1. RuAl(110) on a SnO2-terminated BaSnO3(001) substrate: ML-r2SCAN+rVV10 with HSE06 band edges electron barrier height -0.26 eV
2. Al3 Ga1 P2 Sb2 in C2: ML-r2SCAN+rVV10 modulus of elasticity in shear 41.3 GPa